Sc3Mn24Nb5In3Pt3 (Fmmm) by ML-r²SCAN → plasma frequency 1.58 eV
Sc6Ge2SnTe3 (C2/m, #12) by ML-r²SCAN → formation energy -1.13 eV per atom
NiLu2Sb2 (R3m, #160) by ML-r²SCAN → predicted band gap 0.00 eV
Cs2Rb2TePdF12 (P63mc, #186) by ML-r²SCAN → bulk modulus 21.8 GPa
amorphous 71.8SiO2-25Al2O3-3.2Y2O3 (mol%) by ML-HSE06 (remark: a learned potential made the glass) → predicted gap with tail states 5.78 eV
cubic AlAs(110) with a cubic LiZn(100) overlayer by ML-r2SCAN+rVV10 with HSE06 band edges (remark: this method failed a lab check) → electron barrier 0.79 eV
GeCr4Sb8 (I-4m2), neutral Ge vacancy, Ge-rich by ML-r²SCAN → formation energy 0.97 eV
monoclinic Y2GeO5(20-1)/Ag2ZnGeS4(110) [I-42m] by ML-r2SCAN+rVV10 (remark: this method failed a lab check) → work of separation 0.85 J/m²